Rough figures, taken from calculations and perturbed at random

## monoclinic HfO2 in P21/c, N on O's site next to a vacancy of O
approximate HSE06 results
remark: the host may rearrange around N_O–v_O(+7); N_O–v_O(+7) may not be converged; N_O–v_O(+6) may not be converged
(7+/6+) defect level above the top of the valence band: -0.01 eV